Estimated by a model fitted to DFT

ML-HSE06 gives a complex of As in place of one Ge atom and a K atom at an interstitial site in zinc-blende SiGe (an ordered alloy) a complex binding energy with E_F at the valence band's top of -0.31 eV.